- Ca2CdAs2 (Cm): ML-r²SCAN electronic contribution to the polarizability 23.1 Å³ per formula unit
- ScTaFe3IrO10 (P21/c), at 300 K: ML-r²SCAN isochoric heat capacity per unit volume 2.92 MJ/(m³ K)
- Au7In5Zr (Imm2, No. 44): ML-r²SCAN crystal density 12.9 g cm⁻³
- CoO4Sb (C2/m, No. 12), at 300 K: ML-r²SCAN+U lattice thermal diffusivity αL 19.4 mm²/s
- BaNiO6W (Cm, No. 8): ML-r²SCAN+U predicted band gap volume deformation potential -0.59 eV
- GaRu3 (P4/mmm, No. 123): ML-r²SCAN highest magnetic moment on any atom 0.51 μ_B
- AuCs2Te4V (Fddd, No. 70): ML-r²SCAN+rVV10 energy of formation including the spin-orbit interaction -0.74 eV atom⁻¹
- GaNaS2 (I-42d, No. 122), vacancy on the S sublattice (V_S): ML-r²SCAN with HSE06 band edges (remark: further charges may be stable) E_CBM - E(−1/0) 0.67 eV